Machine-learned estimates follow: all values approximate what the named method would give, and none is a calculation or measurement. Some random noise has been added.

The predicted binding energy (cost of moving the two defects far apart, all species neutral) for the Te-on-N substitution adjacent to the H-on-N substitution in wurtzite AlN, using ML-HSE06, is 3.1 eV.
Based on ML-r2SCAN, the segregation energy for Zn on the Si sublattice at the Si(110) face beneath a layer of ZrGa (remark: an idealized interface) is estimated at -1.98 eV.
System: the defect in Si made by adding a single Na interstitial to a vacancy decorated with four P on adjacent substitutional sites (remark: all defects neutral); functional: ML-HSE06; stepwise interstitial binding energy: 3.14 eV.
For Si (Fd-3m) containing La substituting for Si and Re occupying one Si site as nearest neighbours, we find the ML-HSE06 binding energy (cost of moving the two defects far apart, all species neutral) to be about 2.17 eV.
For a system consisting of one Zn atom in place of a host Ge atom at the Ge(001) face beneath a layer of Bi (arsenic type) (remark: an idealized interface), the ML-r2SCAN segregation energy per atom (most stable interface position minus a position inside the semiconductor) is -0.6 eV.
For a pair of adjacent defects in rutile SnO2 comprising one Ni atom in an interstitial position and an extra Cl atom between lattice sites, ML-HSE06 gives the neutral-state binding energy as 1.9 eV.
Q: What is the ML-r2SCAN relaxed adhesion energy (work per area to split the interface, minimized over which surface keeps the impurity) for NbN(001) (rock salt structure) covered first with S at an areal density of 2.8 nm^-2 and then with Au(111) (remark: not checked against measurements)? A: about 0.5 J/m2.
Going by ML-HSE06, the binding energy for the nearest-neighbour pair of a single O interstitial and the Br-on-O substitution in cuprite Cu2O (remark: all defects neutral) should be 1.6 eV.
With exchange and correlation described by ML-HSE06, the defect binding energy (pair and separate parts all uncharged, positive means bound) for a complex of the Be-on-N substitution and an interstitial Ru atom at nearest-neighbour separation in Si2N2O (Cmc21) is 6.2 eV.
Applied to Be on a host lattice site at the interface of WC on Si(001) (remark: an idealized interface), ML-r2SCAN gives the interfacial dopant segregation energy as -2.96 eV.
Applied to the NiGe (MnP type)/SiGe(110) interface with Sb occupying one Si site (remark: an idealized interface), ML-r2SCAN gives the bulk-to-interface transfer energy (dopant energy at the best interface site minus that in the semiconductor) as -1.6 eV.
Result for the complex formed when Fe at an interstitial site joins a dopant-vacancy complex of composition Te4V in Si (Fd-3m), ML-HSE06 level, interstitial binding energy (relative to the existing neutral cluster and a distant neutral interstitial, positive if bound): 0.44 eV.
